Machine-learning estimates, not calculations

With estimated r2SCAN+rVV10, we obtain for MnPd(110)/CaAgAs(10$\bar{1}$0) (remark: this method failed a lab check: work of separation) a work of interfacial separation of 2.17 J m⁻².

With estimated r2SCAN+rVV10, we obtain for Pt$_{3}$Sn(111) in contact with MoC(10$\bar{1}$1) (tungsten carbide structure) (remark: this method has passed no lab check, and failed one on pairs that react) a work of separation (WoS) of 3.37 J m⁻².

Calculations on YPt$_{3}$(100)/BaPd(010) with estimated r2SCAN+rVV10 yield a work of interfacial separation of 2.23 J m⁻².

With estimated r2SCAN+rVV10, we obtain for Nb$_{3}$Te$_{4}$(10$\bar{1}$0)/SrGa$_{4}$(103) a work of interfacial separation of 1.11 J m⁻².

Calculations on LiZn(110)/ZnTiO$_{3}$(10$\bar{1}$4) with estimated r2SCAN+rVV10 (remark: this method failed a lab check: work of separation) yield a work of interfacial separation of 1.31 J m⁻².

With estimated r2SCAN+rVV10, we obtain for Fm-3m LaSe(100) on Fm-3m PaN(100) a work of interfacial separation of 1.29 J m⁻².

Calculations on Pm-3m NbIr3(111) on P-3m1 Ta2C(0001) with estimated r2SCAN+rVV10 yield a work of interfacial separation of 6.08 J m⁻².

Calculations on TiAl(101) on BeO(11−20) (wurtzite structure) with estimated r2SCAN+rVV10 (remark: this method failed a lab check: a work of adhesion's change between two substrates) yield a work of separation (WoS) of 0.95 J m⁻².

Calculations on TiAl(101) in contact with MgAl$_{2}$O$_{4}$(001) (spinel structure) with estimated r2SCAN+rVV10 (remark: this method failed a lab check: a work of adhesion's change between two substrates) yield a work of separation (WoS) of 0.82 J m⁻².

Calculations on PtS$_{2}$(0001)/BeSe(111)A with estimated r2SCAN+rVV10 yield a work of interfacial separation of 0.63 J m⁻².

Calculations on Pm-3m HfRu(100) on I4/mmm SnF4(001) with estimated r2SCAN+rVV10 (remark: this method failed a lab check: work of separation) yield a work of interfacial separation of 2.6 J m⁻².

With estimated r2SCAN+rVV10, we obtain for Fm-3m Ni(100) on P-31m Ta2N(11-2-1) a work of interfacial separation of 4.73 J m⁻².

Calculations on Rh$_{2}$P(100)/Sc$_{3}$InN(100) with estimated r2SCAN+rVV10 yield a work of interfacial separation of 4.2 J m⁻².

With estimated r2SCAN+rVV10, we obtain for Fd-3m ScNi2(111) on Imm2 Cu2GeTe3(010) a work of interfacial separation of 2.37 J m⁻².

Calculations on K$_{2}$HgO$_{2}$(001)/Si(111) with estimated r2SCAN+rVV10 yield a work of interfacial separation of 0.44 J m⁻².

With estimated r2SCAN+rVV10, we obtain for Pd(111) on N-ended TaN(10−12) (tungsten carbide structure) (remark: this method has passed no lab check, and failed one on pairs that react) a work of separation (WoS) of 2.41 J m⁻².

With estimated r2SCAN+rVV10, we obtain for Pm-3n V3Sb(110) on Fm-3m CaF2(110) (remark: this method failed a lab check: work of separation) a work of interfacial separation of 1.59 J m⁻².

With estimated r2SCAN+rVV10, we obtain for ZrTe(10$\bar{1}$0)/Ta$_{2}$N(0001) a work of interfacial separation of 2.41 J m⁻².

With estimated r2SCAN+rVV10, we obtain for Ga$_{2}$AsP(100) [zincblende (110)]/BaHfN$_{2}$(001) a work of interfacial separation of 0.62 J m⁻².

Calculations on ZrRh$_{3}$(111)/ZrIr$_{3}$(100) with estimated r2SCAN+rVV10 yield a work of interfacial separation of 4.96 J m⁻².

With estimated r2SCAN+rVV10, we obtain for Ag(111) in contact with SrMoO$_{3}$(110) (cubic perovskite structure) (remark: this method has passed no lab check, and failed one on pairs that react) a work of separation (WoS) of 1.01 J m⁻².

Calculations on Ni$_{3}$Se$_{2}$(01$\bar{1}$2)/ZrCoBi(110) with estimated r2SCAN+rVV10 (remark: this method failed a lab check: work of separation) yield a work of interfacial separation of 2.14 J m⁻².

Calculations on La$_{2}$BiO$_{2}$(101)/hexagonal GaN(11$\bar{2}$0) with estimated r2SCAN+rVV10 (remark: this method failed a lab check: work of separation) yield a work of interfacial separation of 1.41 J m⁻².

With estimated r2SCAN+rVV10, we obtain for CoGa(110)/Ti$_{2}$C(100) a work of interfacial separation of 3.15 J m⁻².

With estimated r2SCAN+rVV10, we obtain for NbO(100)/IrSi(101) a work of interfacial separation of 3.73 J m⁻².

Calculations on Ag$_{2}$O$_{3}$(110)/Sb$_{2}$TeSe$_{2}$(0001) with estimated r2SCAN+rVV10 yield a work of interfacial separation of 1.42 J m⁻².

With estimated r2SCAN+rVV10, we obtain for I4/mcm Ta2B(001) on P63mc MoN(10-10) a work of interfacial separation of 5.18 J m⁻².

With estimated r2SCAN+rVV10, we obtain for AgIn$_{5}$Se$_{8}$(001)/rhombohedral CuAlO$_{2}$(01$\bar{1}$2) a work of interfacial separation of 0.46 J m⁻².

With estimated r2SCAN+rVV10, we obtain for Fe(110) in contact with MoSi$_{2}$(110) (molybdenum disilicide structure) (remark: this method has passed no lab check, and failed one on pairs that react) a work of separation (WoS) of 4.42 J m⁻².

With estimated r2SCAN+rVV10, we obtain for Cmcm HfGe2(010) on R32 Ni3S2(10-11) a work of interfacial separation of 2.2 J m⁻².

With estimated r2SCAN+rVV10, we obtain for Y$_{6}$WO$_{12}$(10$\bar{1}$1)/OsAl$_{2}$(001) a work of interfacial separation of 1.95 J m⁻².

With estimated r2SCAN+rVV10, we obtain for Fm-3m Cu(100) on R-3 ZnTiO3(10-14) (remark: this method failed a lab check: work of separation) a work of interfacial separation of 1.18 J m⁻².